Learned estimates of DFT results for real and hypothetical materials.

ML-r2SCAN meta-GGA run on interface between crystalline triniobium aluminide and alumina, interfacial oxygen 4.5 nm⁻² (remark: a learned potential made the glass; this method failed a lab check) finished: effective work function = 4.06 eV
ML-HSE06 hybrid DFT run on Ag3NaCd2F9 (silver sodium cadmium fluoride) (space group #164) finished: predicted band gap = 0.00 eV
ML-r2SCAN meta-GGA run on GdSi2 on CdSe(0001) finished: interface energy = -1.24 J/m²
ML-r2SCANh run on NaIrO2 (sodium iridium oxide) (space group #166) finished: predicted band gap = 2.81 eV